Every entry in this file is a machine-learned estimate of what the listed functional would return, not a calculated or measured result. Some random noise has been added.

If you need the work of separation for the Pt(111)/La-terminated La₂SiO₅(010) interface after the addition of a sheet density of 4.8e14 H atoms per cm² (remark: this method failed a lab check: a work of adhesion's change between two substrates), ML-estimated r²SCAN+rVV10 gives about 1.2 J m-2.
According to ML-estimated DFT-HSE06, the binding energy Eb (energy released on pairing) for neutral pair from neutral constituents for tantalum on the silicon site next to hydrogen on the carbon site (Ta_{Si}–H_{C}) in 4H-silicon carbide (P6₃mc) equals 3.4 eV.
In ML-estimated DFT-r2SCAN, the segregation energy (minimum dopant energy over interface sites minus its energy within the semiconductor) associated with the Mo_i defect at the plane of contact between HfGe and Si(110) (remark: an idealized interface) is about -2.8 eV.
The ML-estimated DFT-HSE06 number for the interstitial trapping energy (energy before capture minus energy after, neutral charge states throughout) of the complex formed when an extra Au atom between lattice sites joins the N2V cluster in diamond-cubic germanium is about 3.72 eV.
The segregation energy (minimum dopant energy over interface sites minus its energy within the semiconductor) that ML-estimated DFT-r2SCAN assigns to N on the Si sublattice at an interface site in the TaV₂ (relaxed from COD 1527465)/Si(110) stack (remark: an idealized interface) is -1.9 eV.
For the impurity-modified work of separation of Sb(0001) in contact with Sr₂TiO₄(001) across an interface containing Ti at 6.7 atoms per nm² (remark: this method failed a lab check: a work of adhesion's change between two substrates), ML-estimated r²SCAN+rVV10 yields 1.2 J m-2.
